Machine-learning estimates (not first-principles results)

With ML-r²SCAN+rVV10, we obtain for K3BiAs6Se12 in P-3, #147 a r2SCAN-BTE orientationally averaged lattice thermal conductivity at 300 K in the isotopically pure limit of 0.49 W/(m·K).

Calculations on WSiAs3 in P-3m1, #164 (temperature: 300) with ML-r²SCAN+rVV10 yield a r2SCAN-BTE orientationally averaged lattice thermal conductivity at 300 K in the isotopically pure limit of 39 W/(m·K).

With ML-r²SCAN+rVV10, we obtain for SrZnSe2 in R-3m, #166 (at 300 K) an isotopically pure lattice thermal conductivity of 1.95 W/(m·K).

Calculations on RaAg2SiS4 in I222, #23 with ML-r²SCAN+rVV10 yield a r2SCAN-BTE orientationally averaged lattice thermal conductivity at 300 K in the isotopically pure limit of 0.99 W/(m·K).

Calculations on KBa3TaO6 in R-3c, #167 with ML-r2SCAN yield a r2SCAN-BTE orientationally averaged lattice thermal conductivity at 300 K in the isotopically pure limit of 3.02 W/(m·K).

Calculations on Rb2PbP4O12 in I-4, #82 (at 300 K) with ML-r2SCAN yield an isotopically pure lattice thermal conductivity of 0.72 W/(m·K).

With ML-r2SCAN, we obtain for Cs2MgZrBiS3 in P21/c (at 300 K) an isotopically pure lattice thermal conductivity of 0.73 W/(m·K).

Calculations on AgYMgWO6 in P21 (at 300 K) with ML-r2SCAN yield an isotopically pure lattice thermal conductivity of 2.70 W/(m·K).

With ML-r2SCAN, we obtain for GdYO2(OH)2 in C2 (at 300 K) an isotopically pure lattice thermal conductivity of 6.7 W/(m·K).

With ML-r2SCAN, we obtain for BaCu2GeS4 in Ama2, #40 a r2SCAN-BTE orientationally averaged lattice thermal conductivity at 300 K in the isotopically pure limit of 1.95 W/(m·K).

With ML-r2SCAN, we obtain for Ag2GaInS4 in I-4, #82 (at 300 K) an isotopically pure lattice thermal conductivity of 0.79 W/(m·K).

Calculations on La3PdO6 in R-3 with ML-r2SCAN yield a r2SCAN-BTE orientationally averaged lattice thermal conductivity at 300 K in the isotopically pure limit of 5.1 W/(m·K).